Machine-learning estimates, not calculations

crystal, theory, remark, work of separation [J/m²]
P-6m2 TaN(10-10) on Fm-3m Ir(100), estimated r²SCAN+rVV10, -, 3.1
hexagonal Al5C3N(0001)/trigonal Er2O2Se(0001), estimated r²SCAN+rVV10, -, 1.1
CsCl-type PrHg(100)/cubic Cu3TaS4(100), estimated r²SCAN+rVV10, this method failed a lab check: work of separation, 2.2
hexagonal TaSi2(10-11)/hexagonal LiPd(10-11), estimated r²SCAN+rVV10, -, 3.1
MAX-phase Ti2GaN(0001)/monoclinic ZrTe3(001), estimated r²SCAN+rVV10, -, 2.4
cubic Ir(110)/cubic LaPt2(110), estimated r²SCAN+rVV10, -, 4.7
cubic ThN(100)/cubic NdSe(100), estimated r²SCAN+rVV10, -, 1.2
P-3m1 Zr5Te6(11-20) on I4/mcm KInTe2(110), estimated r²SCAN+rVV10, this method failed a lab check: work of separation, 1
hexagonal La10Si8O3(10-10)/rock-salt PaN(100), estimated r²SCAN+rVV10, -, 1.9
RuAl(110) on a scheelite-structured PbWO4(101) substrate, estimated r²SCAN+rVV10, this method failed a lab check: a work of adhesion's change between two substrates, 0.7
TiAl(101) on a wolframite-structured MgWO4(010) substrate, estimated r²SCAN+rVV10, this method failed a lab check: a work of adhesion's change between two substrates, 1.4
trigonal SiTe2(0001)/tetragonal MoO2(101), estimated r²SCAN+rVV10, -, 0.8
orthorhombic SrCO3(001)/tetragonal HfO2(100), estimated r²SCAN+rVV10, -, 1.5
Fm-3m LaH2(110) on F-43m InSb(110), estimated r²SCAN+rVV10, this method failed a lab check: work of separation, 1
tetragonal PaAs2(001)/tetragonal Cr5B3(112), estimated r²SCAN+rVV10, -, 3.1
P63mc MoN(11-20) on I41/amd Sn(101), estimated r²SCAN+rVV10, -, 2.1